Machine-learning estimates, not calculations

formula; functional; remark; work of separation [J/m²]
Cmc21 Mg2PN3(100) on P21212 As2SO6(001); ML-r²SCAN+rVV10; -; 0.64
cubic YbHg(100) on a cubic magnesium indium sulfide (100) substrate; ML-r²SCAN+rVV10; this method failed a lab check: work of separation; 2.59
Ta-terminated ε-Fe2N-structured ditantalum nitride (10−11) with a zinc(0001) overlayer; ML-r²SCAN+rVV10; this method has passed no lab check, and failed one on pairs that react; 3.43
cubic iron disulfide (100) on an orthorhombic phosphorus(010) substrate; ML-r²SCAN+rVV10; -; 0.35
tetragonal hafnium dihydride (112) on a cubic calcium(111) substrate; ML-r²SCAN+rVV10; -; 1.58
cubic VTc(100) on a cubic dysprosium oxide (110) substrate; ML-r²SCAN+rVV10; this method failed a lab check: work of separation; 2.38
tetragonal praseodymium oxychloride (001) on an orthorhombic barium metaniobate (021) substrate; ML-r²SCAN+rVV10; -; 0.45
hexagonal SrIn2P2(0001) on a cubic sodium selenide (111) substrate; ML-r²SCAN+rVV10; -; 0.43
tetragonal tetrapalladium sulfide (001) on a tetragonal Zr9S2(001) substrate; ML-r²SCAN+rVV10; -; 5.25
tetragonal trinickel phosphide (110) on a cubic silver(110) substrate; ML-r²SCAN+rVV10; -; 1.96
anti-CdI2-structured tantalum hemicarbide (01−12) with a zirconium(0001) overlayer; ML-r²SCAN+rVV10; this method has passed no lab check, and failed one on pairs that react; 3.98
cubic sodium(100) on a cubic germanium(110) substrate; ML-r²SCAN+rVV10; this method failed a lab check: work of separation; 1.48
cubic HfMo2(100) on a tetragonal dihafnium silicide (101) substrate; ML-r²SCAN+rVV10; -; 4.35
cubic iridium(110) on a cubic PdGa(110) substrate; ML-r²SCAN+rVV10; -; 4.64
tetragonal hafnium oxide (001) on a tetragonal Mg2NF(001) substrate; ML-r²SCAN+rVV10; -; 0.92
Pt(111) on Mo5Si3(101) (W5Si3 structure); ML-r²SCAN+rVV10; this method has passed no lab check, and failed one on pairs that react; 4.71